Nb2O5 (niobium pentoxide) (Cm) was studied in ML-r2SCAN, where its high-frequency dielectric constant ε_∞ equals 5.14.
Na1 O6 Ra1 Sb1 Zr1 (P42/mmc) was studied in ML-HSE06, where its high-frequency dielectric constant ε_∞ equals 3.90.
Within ML-r2SCAN, Ac6PtI10 (P-1) is found to have a high-frequency dielectric constant ε_∞ of 5.94.
Ca1 Li2 Mg1 P2 (P3m1) was studied in ML-HSE06, where its high-frequency dielectric constant ε_∞ equals 6.88.
Within ML-r2SCAN+U and HSE06, Co1 F6 Mn1 Mo1 O1 (Pbcm) is found to have a high-frequency dielectric constant ε_∞ of 2.65.
Ni2 O4 Sr1 (P21/m) was studied in ML-r2SCAN+U and HSE06, where its high-frequency dielectric constant ε_∞ equals 5.19.
Within ML-HSE06, C3H9ClOPdS (P21/c) is found to have a high-frequency dielectric constant ε_∞ of 2.96.
ordered CaMn2Se2.5S2.5 (P1) was studied in ML-HSE06, where its high-frequency dielectric constant ε_∞ equals 11.7.
Ba2GeO4 (barium orthogermanate) (Pnma) was studied in ML-r2SCAN, where its electronic part of the relative permittivity at the r²SCAN level equals 3.45.
K1 S3 Sc1 Zn1 (Cmcm) was studied in ML-r2SCAN, where its electronic part of the relative permittivity at the r²SCAN level equals 4.98.
ScBr3 (P-3m1) was studied in ML-r2SCAN, where its electronic part of the relative permittivity at the r²SCAN level equals 3.78.
Within ML-r2SCAN and r2SCAN+rVV10, GaTe (gallium telluride) (P2) is found to have a high-frequency dielectric constant ε_∞ of 8.9.
Cr1 O7 Sb1 Sr3 (I4mm) was studied in ML-r2SCAN+U and HSE06, where its high-frequency dielectric constant ε_∞ equals 3.85.
Fe2 Ga1 K2 O6 Rb1 (C2/c) was studied in ML-r2SCAN, where its high-frequency dielectric constant ε_∞ equals 3.28.
C6 Cs2 Fe1 Mg1 P6 (Fm-3m) was studied in ML-HSE06, where its high-frequency dielectric constant ε_∞ equals 4.67.
Na1 O6 P1 Pb1 Zr1 (R3m) was studied in ML-r2SCAN, where its electronic part of the relative permittivity at the r²SCAN level equals 3.92.
TlNbO3 (thallium niobate) (Pbcm) was studied in ML-r2SCAN, where its high-frequency dielectric constant ε_∞ equals 5.24.
Ca2LaSbO6 (P21/c) was studied in ML-HSE06, where its high-frequency dielectric constant ε_∞ equals 3.63.
Within ML-r2SCAN, K4 Mg1 P14 (P2/c) is found to have a high-frequency dielectric constant ε_∞ of 4.84.
Gd1 La1 Ni1 O6 Ti1 (P21) was studied in ML-HSE06, where its high-frequency dielectric constant ε_∞ equals 4.80.
Within ML-r2SCAN, Ag1 C2 O6 Sr1 (C2/c) is found to have a high-frequency dielectric constant ε_∞ of 5.72.
Ge6 La1 O11 Y1 (C2) was studied in ML-HSE06, where its high-frequency dielectric constant ε_∞ equals 3.88.
KC2O4N5·2H2O (P1) was studied in ML-r2SCAN, where its high-frequency dielectric constant ε_∞ equals 2.61.
Within ML-HSE06, Ag3 Nb1 Se4 (P-43m) is found to have a high-frequency dielectric constant ε_∞ of 5.09.
Ir1 Mn1 O6 Rb1 (P1) was studied in ML-HSE06, where its high-frequency dielectric constant ε_∞ equals 7.25.
Within ML-r2SCAN, K1 Sc1 Te2 (P63/mmc) is found to have a high-frequency dielectric constant ε_∞ of 6.92.
Within ML-r2SCAN, Li1 N4 Re1 Zn2 (P21/m) is found to have a high-frequency dielectric constant ε_∞ of 5.94.
Within ML-HSE06, on the structure from r2SCAN+rVV10, Br3 In2 Tl1 (Pc) is found to have a HSE06 electronic dielectric constant of 6.00.
Within ML-r2SCAN, As3 Cd1 Cs2 In4 Li1 Se4 (P1) is found to have an electronic part of the relative permittivity at the r²SCAN level of 6.82.
Within ML-HSE06, K1 Mo1 Se4 Ta1 (Pmm2) is found to have a high-frequency dielectric constant ε_∞ of 9.2.
In1 S2 Sc1 (R-3m) was studied in ML-r2SCAN, where its electronic part of the relative permittivity at the r²SCAN level equals 9.4.
MgNbBP3O12 (C2/c) was studied in ML-HSE06, where its high-frequency dielectric constant ε_∞ equals 2.75.